Properties predicted by machine learning

We ran ML-GGA-PBEsol on Ce3 N5 Sc1 Ti1 in Cm and found that its bulk modulus B is 176 GPa.
When FeP metallic glass (atomic ratio Fe:P = 68:32) is calculated with ML-r²SCAN (remark: a learned potential made the glass), the density is 6.78 g/cm³.
When Pd1 Sc1 Sn1 in Pnma is calculated with ML-r²SCAN, the bare plasma frequency ωpl is 3.70 eV.
We ran ML-r²SCAN on the Co2Si–H-terminated diamond(100) interface and found that its energy per unit interface area is 2.44 J/m^2.
When Sr3Sn2O7(100)/cubic GeTe(100) is calculated with ML-r2SCAN+rVV10 with HSE06 band edges, the valence band offset ΔEv (positive if lower in GeTe) is -3.57 eV.
When the GaSb0.625As0.375/Zn0.6875Mg0.3125S0.5Te0.5 interface on a (001) InP substrate is calculated with ML-HSE06+SOC (remark: this method failed a lab check), the conduction band offset ΔEc (positive if lower in GaAs0.375Sb0.625) is 0.43 eV.
When Ge1 Mn2 Se6 Ta1 in P21/m is calculated with ML-r2SCAN+rVV10, the bare plasma frequency ωpl is 1.40 eV.
When Si on P's site in KMgP in P4/nmm is calculated with an ML model of the study of a defect (r2SCAN, against HSE06's band edges, with one trapped carrier's self-interaction removed) (remark: further charges may be stable), the energy of formation of the defect with the Fermi energy at the gap centre, in the growth limit that favours it is 0.90 eV.